Within ML-r2SCAN meta-GGA, Hf deposited on F-terminated diamond(111) is found to have an interfacial energy of -4.02 J m⁻².